# Neural-network predictions for materials that may not exist (not first-principles results)

compound & symmetry & theory & interband contribution to ε2 at 1.5 eV \\
\hline
Pd4CuGaAs (palladium copper gallium arsenide) & P4/mmm, no. 123 & ML-r²SCAN & 22.8 \\
ZnV4Mn5 & P4/mmm & ML-r²SCAN & 21.4 \\
Hf2Ta3B4 (hafnium tantalum boride) & P21/c, no. 14 & ML-r²SCAN & 20.9 \\
intermetallic Ga3Ag5 & Cmmm, no. 65 & ML-r²SCAN & 21.7 \\
intermetallic RuIrAuGa & F-43m, no. 216 & ML-r²SCAN & 23.8 \\
intermetallic CeRu2Al20 & Fd-3m, no. 227 & ML-r²SCAN & 45.4 \\
intermetallic Fe2Co9Al & P4/mmm, no. 123 & ML-r²SCAN & 27.0 \\
intermetallic PtCu2Al6 & Immm, no. 71 & ML-r²SCAN & 3.47 \\